Estimated by a model fitted to DFT

F-43m InP(110) on Fm-3m KI(110) was studied in ML-r2SCAN+rVV10, where its separation work equals 0.3 J/m². Within ML-r2SCAN+rVV10, Fm-3m Ca(111) on top of Cmcm Pd3Te2(110) is found to have a separation work of 2.4 J/m². the CuPd(110)/RuSi(110) (caesium chloride type) interface was studied in ML-r2SCAN+rVV10 (remark: this method has passed no lab check, and failed one on pairs that react), where its ideal work of separation (W_sep) equals 3.7 J/m². Within ML-r2SCAN+rVV10, Immm Ti3B4(001) on top of P-3m1 La2O3(0001) (remark: this method failed a lab check: work of separation) is found to have a separation work of 1.9 J/m². Fm-3m LaH2(111) on top of R-3c Fe2O3(0001) was studied in ML-r2SCAN+rVV10 (remark: this method failed a lab check: work of separation), where its separation work equals 2.3 J/m². Within ML-r2SCAN+rVV10, Fm-3m DyH2(110) on top of Pm-3m TmIn3(110) is found to have a separation work of 1.5 J/m². R-3m BaSiF6(10-10) on top of I-4 BPO4(100) was studied in ML-r2SCAN+rVV10, where its separation work equals 0.3 J/m². Within ML-r2SCAN+rVV10, Fd-3m HfW2(111) on Cmcm CaAg(010) is found to have a separation work of 2.6 J/m². the Ce(111)/Y-terminated YB2(0001) (aluminium diboride type) interface was studied in ML-r2SCAN+rVV10 (remark: this method has passed no lab check, and failed one on pairs that react), where its ideal work of separation (W_sep) equals 1.8 J/m². Within ML-r2SCAN+rVV10, the Al(111)/TiSi2(010) (C54 structure) interface (remark: this method has passed no lab check, and failed one on pairs that react) is found to have an ideal work of separation (W_sep) of 2.3 J/m². R-3m BaGeF6(01-12) on Fm-3m LuN(100) was studied in ML-r2SCAN+rVV10, where its separation work equals 0.9 J/m². Within ML-r2SCAN+rVV10, Im-3m Ta(110) on Fm-3m Ir(100) is found to have a separation work of 6.7 J/m². Within ML-r2SCAN+rVV10, P4/nmm BiOF(001) on top of Pnnm OsP2(101) is found to have a separation work of 0.6 J/m². I4/mcm TlInSe2(110) on F-43m SiGe(110) was studied in ML-r2SCAN+rVV10, where its separation work equals 1.4 J/m². Within ML-r2SCAN+rVV10, P63/mmc Ti2AlN(0001) on top of Pm-3m YbIn(110) is found to have a separation work of 3.2 J/m². the Ga(010)/NiGe(111) (MnP type) interface was studied in ML-r2SCAN+rVV10 (remark: this method has passed no lab check, and failed one on pairs that react), where its ideal work of separation (W_sep) equals 1.9 J/m². Pm-3m PrHg(111) on Pm-3m HfRu(100) was studied in ML-r2SCAN+rVV10, where its separation work equals 3.4 J/m². Within ML-r2SCAN+rVV10, P63/mmc Nb2AlC(0001) on top of F-43m SiC(110) (remark: this method failed a lab check: work of separation) is found to have a separation work of 4.4 J/m². Pnma CaTiO3(100) on F-43m NbRuSb(110) was studied in ML-r2SCAN+rVV10, where its separation work equals 1.5 J/m². I41/amd Sn(100) on top of Immm RbO(001) was studied in ML-r2SCAN+rVV10 (remark: this method failed a lab check: work of separation), where its separation work equals 0.3 J/m². Within ML-r2SCAN+rVV10, C2/m Pt3Si(110) on top of P-31m Ta2N(11-2-1) is found to have a separation work of 4.2 J/m². Pbcn Mo2C(010) on Pm-3m HoTl(110) was studied in ML-r2SCAN+rVV10, where its separation work equals 3.4 J/m². I4/mcm Cr5B3(001) on top of Pbcn Rh2O3(100) was studied in ML-r2SCAN+rVV10 (remark: this method failed a lab check: work of separation), where its separation work equals 4.8 J/m². P63/mmc MnSb(10-10) on P63mc PbI2(0001) was studied in ML-r2SCAN+rVV10 (remark: this method failed a lab check: work of separation), where its separation work equals 0.2 J/m².